Surrogate-model predictions

Formula & Space group & Case & Functional & Remark & Result \\
\hline
theta-Al2O3 & C2/m & Ca on Al's site next to Si on Al's site & ML-predicted HSE06 & - & binding energy (positive if they attract) (Ca_Al(0) + Si_Al(+1) → Ca_Al–Si_Al(+1)) 0.29 eV \\
rhombohedral LaAlO$_{3}$ & - & $\mathrm{Si_{Al}}$-$\mathrm{Mg_{La}}$ & ML-predicted HSE06 & shallow levels aren't counted & transition level above valence band (+2/+1) 0.19 eV \\
β-Ga$_{2}$O$_{3}$ & - & diffusion of gallium-site tungsten via gallium vacancies, q = 0 & ML-predicted r2SCAN & - & migration barrier 2.98 eV \\
α-SnO & - & $\mathrm{Zn_{Sn}}$-$\mathrm{B_{Sn}}$ & ML-estimated HSE06 & shallow levels aren't counted & transition level above valence band (0/-1) 0.21 eV \\
zincblende GaAs & F-43m & $\mathrm{Mn_{i}}$-$\mathrm{Zr_{Ga}}$ & estimated HSE06 & shallow levels aren't counted & transition level above valence band (+2/+1) 0.57 eV \\
polar orthorhombic HfO$_{2}$ & Pca2$_{1}$ & $\mathrm{Mo_{Hf}}$-$\mathrm{Cu_{Hf}}$ & estimated HSE06 & shallow levels aren't counted & transition level above valence band (-1/-2) 3.26 eV \\
monoclinic ZrO$_{2}$ & - & $\mathrm{C_{Zr}}$-$\mathrm{C_{O}}$ & ML-HSE06 & - & binding energy (positive if they attract) (between neutral defects) 3.53 eV \\
cubic BAs & - & $\mathrm{O_{i}}$-$\mathrm{Zr_{B}}$ & ML-estimated HSE06 & - & binding energy (positive if they attract) (Fermi level at mid-gap) 0.46 eV \\
wurtzite ZnO & - & $\mathrm{Fe_{i}}$-$\mathrm{Sr_{Zn}}$ & ML-estimated HSE06 & - & binding energy (positive if they attract) (Fermi level at mid-gap) 0.12 eV \\
2H-MoS$_{2}$ & P6$_{3}$/mmc & $\mathrm{Ti_{Mo}}$-$\mathrm{Ba_{Mo}}$ & ML-predicted HSE06 & - & binding energy (positive if they attract) (between neutral defects) 1.13 eV \\
3C-SiC & - & diffusion of silicon-site rhenium via silicon vacancies, q = -2 & ML-HSE06 & - & migration barrier 3.81 eV \\
fluorite CeO$_{2}$ & - & $\mathrm{N_{i}}$-$\mathrm{Sr_{Ce}}$ & ML-HSE06 & - & binding energy (positive if they attract) (between neutral defects) 3.29 eV \\
C & Fd-3m & O migration by the interstitial mechanism, diamond-cubic, charge 0 & ML-estimated r2SCAN & - & migration barrier 3.6 eV \\
monoclinic HfZrO$_{4}$ & Pc & $\mathrm{Be_{i}}$-$\mathrm{Ti_{Zr}}$, ordered alloy phase & estimated HSE06 & shallow levels aren't counted & transition level below conduction band (-1/-2) 0.5 eV \\
diamond-cubic Si & - & vanadium interstitial migration, q = +1 & ML-estimated HSE06 & - & migration barrier 1.25 eV \\
α-Ge & - & $\mathrm{Si_{Ge}}$-$\mathrm{O_{Ge}}$ & surrogate HSE06 & - & binding energy (positive if they attract) (O_Ge(+1) + Si_Ge(0) → O_Ge–Si_Ge(+1)) 0.36 eV \\
wurtzite AlN & P6$_{3}$mc & $\mathrm{H_{i}}$-$\mathrm{Mn_{Al}}$ & surrogate HSE06 & shallow levels aren't counted & transition level above valence band (0/-2) 4.08 eV \\
CuAu-type InGaAs$_{2}$ & - & $\mathrm{In_{i}}$-$\mathrm{Y_{Ga}}$, ordered alloy phase & ML-estimated HSE06 & shallow levels aren't counted & transition level above valence band (+3/+1) 0.25 eV \\
monoclinic InGaZnO$_{4}$ & P2/m & $\mathrm{Co_{i}}$-$\mathrm{Al_{In}}$, ordered alloy phase & estimated HSE06 & - & binding energy (positive if they attract) (Al_In(0) + Co_i(+3) → Al_In–Co_i(+3)) 0.49 eV \\
zincblende CdTe & - & diffusion of cadmium-site titanium via cadmium vacancies, q = -3 & ML-estimated r2SCAN & - & migration barrier 1.38 eV \\
c-In$_{2}$O$_{3}$ & - & $\mathrm{Cr_{i}}$-$\mathrm{Ga_{O}}$ & ML-HSE06 & - & binding energy (positive if they attract) (Fermi level at mid-gap) -0.84 eV \\
wurtzite GaN & - & $\mathrm{P_{Ga}}$-$\mathrm{As_{N}}$ & ML-estimated HSE06 & - & binding energy (positive if they attract) (As_N(0) + P_Ga(0) → As_N–P_Ga(0)) 1.09 eV \\
2H-WS2 & P63/mmc & Al on W's site next to Mo on W's site & ML-HSE06 & - & binding energy (positive if they attract) (Fermi level at the conduction band's bottom) -0.24 eV \\
zinc-blende SiGe & F-43m & interstitial F next to interstitial N, an ordered alloy & ML-estimated HSE06 & - & binding energy (positive if they attract) (F_i(-1) + N_i(-1) → F_i–N_i(-2)) 0.15 eV \\